Estimated by a model fitted to DFT

| Crystal | Theory | Remark | Result |
|---|---|---|---|
| Hf(0001)–K-terminated KMgF$_{3}$(001) interface | estimated r²SCAN+rVV10 | this method failed a lab check: a work of adhesion's change between two substrates | work of separation (WoS) 0.56 J/m² |
| β-W(111) grown on Pt$_{2}$Ge$_{3}$(100) | estimated r²SCAN+rVV10 | - | work of interfacial separation 4.91 J/m² |
| C2/m TaSb2(001) on I4/mcm Mo5Si3(100) | estimated r²SCAN+rVV10 | - | work of interfacial separation 3.72 J/m² |
| In(001) grown on AuBr(001) | estimated r²SCAN+rVV10 | this method failed a lab check: work of separation | work of interfacial separation 0.3 J/m² |
| Im-3m K(110) on I4/mmm Ba2ZrO4(110) | estimated r²SCAN+rVV10 | this method failed a lab check: work of separation | work of interfacial separation 0.34 J/m² |
| TaN(11-20) [P-62m] grown on Ag$_{2}$F(01-11) | estimated r²SCAN+rVV10 | - | work of interfacial separation 1.23 J/m² |
| Ag$_{2}$O(110) grown on BaS$_{3}$(001) | estimated r²SCAN+rVV10 | - | work of interfacial separation 0.82 J/m² |
| Ti$_{4}$O$_{5}$(001) grown on LaRh(010) | estimated r²SCAN+rVV10 | - | work of interfacial separation 1.45 J/m² |
| Fm-3m CoSi2(111) on Fm-3m Pt(100) | estimated r²SCAN+rVV10 | - | work of interfacial separation 4.5 J/m² |
| Zr$_{2}$Se(110) grown on Au(110) | estimated r²SCAN+rVV10 | - | work of interfacial separation 3.29 J/m² |
| Sr$_{2}$Sn(001) grown on CdSiAs$_{2}$(110) | estimated r²SCAN+rVV10 | - | work of interfacial separation 1.13 J/m² |
| LuTaO$_{4}$(010) grown on hexagonal CdSe(11-20) | estimated r²SCAN+rVV10 | - | work of interfacial separation 0.6 J/m² |